Properties predicted by machine learning for materials that may not exist (not calculations):

[ML-r²SCAN+rVV10 with HSE06 band edges] cubic TiIr3(100)/tetragonal Bi2OS2(001) stack (remark: this method failed a lab check): electron barrier = -0.33 eV
[ML-r²SCAN+rVV10] Sr5Sn6Ge4Te15 [P4/mnc]: mean electron effective mass = 0.228 electron masses
[ML-DFT (r2SCAN)] LiFeO2 [P-4m2]: electronic permittivity by r2SCAN = 4.32
[ML-HSE06 + SOC] GaAs0.375Sb0.625/In0.6875Ga0.3125P on InAs0.25P0.75(001) (remark: this method failed a lab check): hole barrier from the first layer into the second = 0.72 eV
[ML-hybrid DFT (HSE06)] RaSr3O4 [Pm-3m]: predicted band gap = 3.82 eV
[ML-DFT (r2SCAN)] LiAt [Fm-3m], at 300 K: isotopically pure lattice thermal conductivity = 1.52 W/(m K)
[ML-r²SCAN with HSE06 band edges] corundum-type Mg4Nb2O9, substitutional aluminum impurity at the magnesium site (Al_{Mg}) (remark: further charges may be stable): transition level above valence band (+1/0) = 4.38 eV
[an ML model of a learned potential] non-crystalline Ti0.17Se0.12S0.71: density = 2.79 g/cm³
[ML-hybrid DFT (HSE06)] Tl2CdZnF6 [P4/mmm]: predicted band gap = 4.90 eV
[ML-r²SCAN+rVV10] La5SbTe4 [R-3m]: predicted band gap = 0.00 eV
[ML-DD-RSH-CAM] Na2Se [Fm-3m], substitutional gadolinium impurity at the sodium site (Gd_{Na}) (remark: further charges may be stable; 4f levels left out): transition level above valence band (+1/0) = 4.13 eV
[ML-RPBE] CuSnGeAuSe6 [Imm2], (011) face: adsorption energy of H2O by RPBE = -0.35 eV
[ML-DFT (r2SCAN)] a-Fe–B (90 at.% Fe and 10 at.% B) (remark: a learned potential made the glass): formation energy = 0.09 eV/atom
[ML-hybrid DFT (HSE06)] C14H18 [P21/c], (001) surface, from the bulk band edges: ionization potential = 5.56 eV
[ML-r²SCAN+rVV10 with HSE06 band edges] cubic FeNi3(110)/monoclinic HfZrO4(001) [ferroelectric hafnia (100)] stack (remark: this method failed a lab check): electron barrier = 1.64 eV
[ML-DFT (r2SCAN)] Ti2Cu5Sn2Pd11 [P4]: bulk modulus = 172 GPa
[ML-DFT (r2SCAN)] Si(SeO3)2 [P21/c] (remark: without LO-TO splitting): highest zone-center phonon frequency = 914 cm⁻¹
[ML-DFT (r2SCAN)] diamond(111)–Sc3Si5 interface: interface energy = 2.68 J/m²
[ML-DFT (r2SCAN)] Pr8Lu7VO24 [P-1]: shear modulus = 69 GPa
[ML-DFT (r2SCAN)] Dy2Nb5Co2As2C5 [C2/m]: plasma frequency = 1.99 eV
[ML-r²SCAN+rVV10] two-layer SnWTe3 (remark: this method failed a lab check): work of separation = 0.326 J/m²
[ML-r²SCAN with HSE06 band edges] β-Ga2O3(100)–Ti2AlN interface (remark: this method failed a lab check): electron barrier = -0.08 eV
[ML-r²SCAN+rVV10] LaH2I [R-3m]: predicted band gap = 2.63 eV
[ML-DFT (r2SCAN)] a-Ni0.57Al0.43 (remark: a learned potential made the glass): formation energy = -0.43 eV/atom
[ML-DFT (r2SCAN)] La2Zn4Al3Bi [Pm]: shear modulus = 39.8 GPa
[ML-r²SCAN+rVV10] Co(0001)/Si-terminated CoSi(111) (FeSi structure) (remark: this method failed a lab check): work of separation = 3.82 J/m²
[ML-r²SCAN with HSE06's shift] non-crystalline Nb0.58Na0.35Zn0.07O1.695 (remark: a learned potential made the glass; this method failed a lab check): predicted Tauc gap = 4.33 eV
[ML-DFT (r2SCAN)] ScTaO4 [P21/c] (remark: without LO-TO splitting): highest zone-center phonon frequency = 857 cm⁻¹
[ML-r²SCAN+rVV10 with HSE06 band edges] tetragonal Mo5Si3(110)/cubic GaN(110) stack (remark: this method failed a lab check): electron barrier = 0.77 eV
[ML-HSE06 + SOC] interface of HgxCd1−xSe (x = 0.3125) with ZnxCd1−xSe (x = 0.5), coherently strained to (001)-oriented CdSe0.875Te0.125 (remark: this method failed a lab check): hole barrier from the first layer into the second = 0.05 eV
[ML-DFT (r2SCAN)] MoO2Cl2 [P-421m], neutral vacancy on the chlorine sublattice (V_{Cl}), in the chlorine-rich limit: formation energy = 2.14 eV
[ML-r²SCAN+rVV10 with HSE06 band edges] P-3m1 MgI2(0001) on Pnma BiCuS2(100): valence offset (film less substrate) = -1.77 eV